Task: estimate the ML-r²SCAN+rVV10 shifted to the HSE06 gap result for GaInCuLiTe₄ in I4̄, tetragonal.
Answer: n∞ 2.85